# Surrogate-model predictions for possibly hypothetical materials (not simulated directly)

ML-r²SCAN run on orthorhombic Sn2Pt3Cu3 in Pmmm finished: predicted band gap = 0.00 eV
ML-r²SCAN run on tetragonal Zr2TiAgC in P4/mmm finished: predicted band gap = 0.00 eV
ML-r²SCAN run on monoclinic RbKCrO4 in P21 finished: predicted band gap = 3.42 eV
ML-r²SCAN run on trigonal LiVCoGe in P-3 finished: predicted band gap = 0.00 eV